Calculated results with some random noise added

Crystal; System; Functional; Remark; Three-dimensional migration energy [eV]
GaP; migration of the In_{Ga}–Va_{Ga} pair, charge state -3; approximate r²SCAN; The r2SCAN search in 216 sites also met a path whose top is at only about 2.1 eV; 2.41